* hexagonal Cr₂AlC(0001) grown on fcc Au(100), fit 4: ML-r2SCAN+rVV10 (remark: this method failed a lab check) work of separation per unit area 4.15 J/m²
* HfCdCu₂S₄ (P4̄2m), V(Cd) migration, ion charge: 1, path: the easiest: ML-HSE06 on a learned potential's paths E_mig 0.78 eV
* NpMg₂Cs₂S₆ (C2/m): ML-r2SCAN+rVV10 CBM effective mass 8.8 m_e
* GaAs₀.₆₈₇₅Sb₀.₃₁₂₅/In₀.₂₅Al₀.₇₅As₀.₅Sb₀.₅ heterostructure, pseudomorphic on In₀.₃₁₂₅Ga₀.₆₈₇₅Sb(001): ML-HSE06 + spin-orbit coupling (remark: this method failed a lab check) VBO (first layer − the second layer) 0.42 eV
* Ag₃KSe₂ (Fd3̄m): ML-r2SCAN meta-GGA (remark: without LO-TO splitting) maximum zone-center phonon frequency (no LO-TO splitting) 190 cm-1
* Ca₀.₅Pb₀.₅HfO₃/Ba₀.₅Sr₀.₅TiO₃ heterostructure, pseudomorphic on KNbO₃(001): an ML model of a dielectric-dependent hybrid + spin-orbit coupling (remark: this method failed a lab check) VBO (first layer − the second layer) 0.73 eV
* C8H10MnN4O6 (P21/c): ML-r2SCAN and r2SCAN+rVV10 static εr 4.70
* Ba₅Si₈O₂₁ (C2/c), neutral Ba vacancy, Ba-rich: ML-r2SCAN meta-GGA defect formation enthalpy ΔHf 11.19 eV
* MoMgF₆(112̄4) surface (P3̄1c), from the bulk band edges: ML-HSE06 hybrid DFT ionization energy 8.28 eV
* HfSb₃Pd₄ (Pmm2): ML-r2SCAN meta-GGA G-modulus 34.2 GPa
* CoTaTe₄ (Cm): ML-r2SCAN+rVV10 ΔHf -0.29 eV atom⁻¹
* In₂Ba₃O₆(1 0 1) surface (I4/mmm), from the bulk band edges: ML-HSE06 hybrid DFT ionization energy 4.86 eV
* Rh(111) deposited on 4H-structured SiC(112̄0): ML-r2SCAN+rVV10 with HSE06 band edges Schottky barrier Φn 1.76 eV
* NiY₃Ge₃ (C2/m): ML-r2SCAN meta-GGA G-modulus 60 GPa
* Ag₃Y₃SbS₈ (R3̄m): ML-r2SCAN meta-GGA predicted E_gap 0.00 eV
* orthorhombic HfSi(110) on top of rock-salt MgO(100): ML-r2SCAN+rVV10 with HSE06 band edges (remark: this method failed a lab check) Schottky barrier Φn 2.73 eV
* Sc₂OSe₂ (Pnma), native O interstitial: ML-r2SCAN with HSE06 band edges (remark: further charges may be stable) (0/+) defect level above the top of the valence band 0.18 eV
* Au₅LaS₄ (P1̄): ML-r2SCAN meta-GGA orientation-averaged linear expansion coefficient α(300 K) 9.7 ppm/K
* olivine-type Ca₂GeS₄: ML-r2SCAN+rVV10 G-modulus 19.8 GPa
* Na(110) deposited on Pd₂Si(0001): ML-r2SCAN+rVV10 (remark: this method failed a lab check) interface separation energy 1.52 J/m²
* Ir₂NbTiLa (I4̄m2): ML-r2SCAN meta-GGA G-modulus 46.5 GPa
* LaFeO₃ (lanthanum iron oxide) (Pnma), at 300 K: ML-r2SCAN+U lattice thermal conductivity κl in the absence of isotopic disorder 4.9 W m⁻¹ K⁻¹
* β-Al₀.₅Ga₁.₅O₃/β-Al₁.₅In₀.₅O₃ heterostructure, pseudomorphic on β-Al₁.₂₅Ga₀.₇₅O₃(2̄01): an ML model of a dielectric-dependent hybrid + spin-orbit coupling (remark: this method failed a lab check) CBO (second layer − the first layer) 0.53 eV
* NaPO3NH3 (P63), C on O's site: ML-r2SCAN with HSE06 band edges (remark: further charges may be stable) (-/0) defect level above the top of the valence band 5.48 eV
* a-Si₀.₄₅Ga₀.₄₄Zn₀.₁₁O₁.₆₇: ML-r2SCAN meta-GGA (remark: a learned potential made the glass) ε(0) 7.20
* Mn5Si3-type Y₅Si₃(0001) grown on tetragonal Ag₂BaGeS₄(110): ML-r2SCAN+rVV10 (remark: this method failed a lab check) work of separation per unit area 2.35 J/m²
* crystalline W₃ZrC₄/amorphous HfO₂ stack: ML-r2SCAN meta-GGA (remark: a learned potential made the glass; this method failed a lab check) effective work function of the metal on the dielectric 4.05 eV
* stack with a mixed oxide of carbon (50%) and niobium (50%) between amorphous SiO₂ and amorphous HfO₂: ML-r2SCAN meta-GGA (remark: a learned potential made the glass; this method failed a lab check; the HfO2 is largely crystalline) change in threshold voltage -0.351 V
* Sr₃P₄O₁₃ (tristrontium tetraphosphate) (P1̄), (0 1 0)-oriented surface, from the bulk band edges: ML-r2SCAN meta-GGA ionization energy 7.30 eV
* ZrVSi/SiGe(110) metal-semiconductor junction: ML-r2SCAN meta-GGA interfacial energy γ 0.74 J/m²
* PbNi₅Y₆(1 0 0) surface (Cmmm): ML-r2SCAN meta-GGA surface energy σ 1.12 J/m²
* ThK₂Se₃ (C2/m): ML-r2SCAN+rVV10 predicted E_gap 2.94 eV